Estimated by a model fitted to DFT

estimated r2SCAN+rVV10 predicts that I4/mcm W2B(001) on F-43m ZnTe(100) (remark: this method failed a lab check: work of separation) has an ideal work of separation of 2.2 J m⁻².